Surrogate-model predictions

ML-HSE06 predicts that Ru migration by the interstitial mechanism in MoS2 in P63/mmc (bulk 2H, charge +2) has a hopping barrier for long-range diffusion of 1.48 eV.